Estimates, from a fitted model

Columns: ML-estimated band-gap energy [eV]; ML-estimated Debye temperature [kelvin]; ML-estimated static relative permittivity; ML-estimated thermal conductivity k [W/(m K)]; ML-estimated enthalpy of formation [eV/atom]
GeN₂Sr (Pmc2₁): 3.3, 413, 14.7, 6.4, -0.78
GeLi₂Mg: 0.9, 463, 21.0, 3.4, -0.42
FeBO0.6S2.4: 1.8, 315, 8.2, 4.0, -0.88
I₁₃Ni₅Rb₃: 1.2, 115, 7.0, 0.74, -0.68
Ba₀.₈₅Sr₀.₁₅S₄O₁₃: 7.0, 275, 6.9, 1.4, -1.70
Sr3SeS2: 4.0, 300, 9.5, 5.6, -2.43
Cu₃P₀.₉₄Ge₀.₀₆Se₄: 1.4, 263, 12.7, 2.2, -0.21
FeSe0.95S0.05: 0.8, 207, 15.9, 3.8, -0.37